Surrogate-model predictions

* cubic CeO$_{2}$(111) covered by cubic LaPd$_{3}$(111): ML-r2SCAN+rVV10 (remark: this method failed a lab check: work of separation) work of separation 1.31 J/m²
* cubic VN(100) covered by tetragonal WSi$_{2}$(001): ML-r2SCAN+rVV10 work of separation 2.02 J/m²
* tetragonal MnPd(001) covered by TiSi$_{2}$(010) [Cmcm]: ML-r2SCAN+rVV10 work of separation 3.41 J/m²
* cubic SrS(100) covered by tetragonal ZrS(001): ML-r2SCAN+rVV10 (remark: this method failed a lab check: work of separation) work of separation 0.39 J/m²